At the ML-r²SCAN+rVV10 level, Ag14Mn2S9 [P-1] shows a hole effective mass mh* of 1.48 m₀.
According to ML-r²SCAN, quasi-harmonic to first order, tetragonal Zn3BeSe4 [No. 121] has a r²SCAN orientation-averaged coefficient of linear thermal expansion at 300 K of 8.3 ppm/K.